{"formula": "CoScMoO6", "sg": "P-31c", "case": "(0001) surface, from the bulk band edges", "xc": "ML-HSE", "IP [eV]": 9.34}
{"formula": "Ag2ZnZrTe4 (1 0 0)", "sg": "I-4", "xc": "an ML model of the study of adsorption in HSE06+D4 (starting from r2SCAN's structures)", "CO adsorption energy (HSE06+D4) [eV]": -0.60}
{"formula": "Zr4Pt2Cu5", "sg": "P2/m", "xc": "ML-r²SCAN", "plasma energy [eV]": 3.18}
{"formula": "crystalline ReC on amorphous Al2O3 with 7 O/nm² between them", "xc": "ML-r²SCAN", "remark": "a learned potential made the glass", "work of adhesion Wad for rigid separation [J/m²]": 1.68}
{"formula": "In0.125Al0.3125Ga0.5625N/AlN interface, strained to GaN (10−10)", "xc": "ML-HSE06 + SOC", "remark": "this method failed a lab check", "band offset VBM(In0.125Al0.3125Ga0.5625N) − VBM(AlN) [eV]": 0.53}
{"formula": "Mn", "sg": "I-43m", "case": "dilute Sn solute", "xc": "ML-r²SCAN", "enthalpy of solution from the pure element [eV]": -0.26}
{"formula": "Na2Mg3Si2", "sg": "F4132", "xc": "ML-r²SCAN", "predicted band gap Eg [eV]": 0.40}
{"formula": "Na3Li3Co3(AsO4)4", "sg": "I213", "xc": "ML-r2SCAN+U", "predicted band gap Eg [eV]": 3.21}
{"formula": "Sr8Zn4CdSe9S3", "sg": "Imm2", "xc": "ML-HSE", "predicted band gap Eg [eV]": 1.82}
{"formula": "Sc3AgAu2", "sg": "P-3m1", "xc": "ML-r²SCAN", "predicted band gap Eg [eV]": 0.00}
{"formula": "La5Pt2Au2", "sg": "Cmce", "xc": "ML-r²SCAN", "predicted band gap Eg [eV]": 0.00}
{"formula": "NiGeN2 (1 1 2)", "sg": "P-4m2", "xc": "ML-r²SCAN", "IP [eV]": 5.13}
{"formula": "Mn2Be17", "sg": "Pbcm", "xc": "ML-r²SCAN", "B0 [GPa]": 120}
{"formula": "Ca(111) bonded to Al-terminated LiAlO2(101)", "xc": "ML-r2SCAN+rVV10 with HSE06 band edges", "barrier height ΦBn [eV]": 1.88}
{"formula": "Ta6TiPt", "sg": "I4/mmm", "xc": "ML-r²SCAN", "plasma energy [eV]": 4.54}
{"formula": "La6Ge2PS3 (1 0 0)", "sg": "C2/m", "xc": "ML-r²SCAN", "surface energy [J/m²]": 0.66}
{"formula": "Al–Si–Hf–O glass (30.8 at.% Al, 5.4 at.% Si, 2.3 at.% Hf and 61.5 at.% O)", "xc": "ML-r2SCAN+rVV10", "remark": "a learned potential made the glass", "formation energy [eV per atom]": -3.22}
{"formula": "Be(0001) bonded to SrF2(110)", "xc": "ML-r2SCAN+rVV10", "remark": "this method failed a lab check", "work of separation [J/m²]": 0.45}
{"formula": "Ra5Hg3Al", "sg": "P-3m1", "xc": "ML-r2SCAN+rVV10", "B0 [GPa]": 18.3}
{"formula": "Zr3SiO8", "sg": "C222", "xc": "ML-r2SCAN+U", "B0 [GPa]": 199}
{"formula": "Cu(111) bonded to VN(110)", "xc": "ML-r2SCAN+rVV10", "remark": "this method failed a lab check", "work of separation [J/m²]": 2.84}
{"formula": "1L InSe/VS2", "xc": "ML-r2SCAN+rVV10 with HSE06 band edges", "remark": "this method failed a lab check", "barrier height ΦBn [eV]": 1.40}
{"formula": "β-Al0.75Ga1.25O3/β-In0.5Ga1.5O3 interface, strained to β-Al0.5Ga1.5O3 (001)", "xc": "an ML model of a dielectric-dependent hybrid + SOC", "remark": "this method failed a lab check", "band offset VBM(β-Al0.75Ga1.25O3) − VBM(β-In0.5Ga1.5O3) [eV]": -0.24}
{"formula": "In0.5Ga0.5As/AlAs0.75P0.25 interface, strained to AlAs (001)", "xc": "ML-HSE06 + SOC", "remark": "this method failed a lab check", "band offset CBM(AlAs0.75P0.25) − CBM(In0.5Ga0.5As) [eV]": 0.36}